Ca4In2Ni3Pd (P3m1), neutral Ca vacancy, Ca-rich
functional: ML-r²SCAN
ΔE_f: 1.90 eV

Ir2MnIn (Fm-3m, #225), neutral In vacancy (VIn), In-rich chemical potentials
functional: ML-r²SCAN
ΔE_f: 2.48 eV